Throughout this document, values are a machine-learned model's estimates of what the named functional would produce, not calculations or measurements. Some random noise has been added.

For an added Ru atom on top of the layer immediately neighbouring Ru at a site normally held by W in monolayer WSe2, the ML-estimated HSE06 association energy (energy released on pairing, with all species neutral) is 2.3 eV.
We consider the Cl_O substitutional defect directly beside Cl at an interstitial site in SrTiO3 (I4/mcm), for which the ML-estimated HSE06 pair binding strength (energy by which the neutral pair lies below its separate neutral constituents) is 2.6 eV.
Estimated separation energy per unit area (after relaxation, impurity kept on the side that minimizes the energy) for Ga(010) on molybdenum disilicide-type WSi2(101) with N at an areal density of 9.9 nm^-2 trapped beneath the film (remark: this method has passed no lab check, and failed one on pairs that react) (ML-estimated r2SCAN+rVV10): 1.9 J/m2.
In this work, the interfacial dopant segregation energy for Ga occupying one Si site at the interface between Bi (arsenic type) and Si(001) (remark: an idealized interface) at the ML-estimated r2SCAN level is -1.3 eV.
According to ML-estimated HSE06, the incremental binding energy (separate cluster and interstitial minus the combined complex, all neutral) for the complex formed when Co at an interstitial site joins a dopant-vacancy complex of composition Ga4V in Ge equals 2.2 eV.
ML-estimated HSE06 | Na substituting for Si and the Ni-on-Si substitution in adjacent positions in the Si (Fd-3m) lattice (remark: all defects neutral) | pairwise binding energy | 1.9 eV
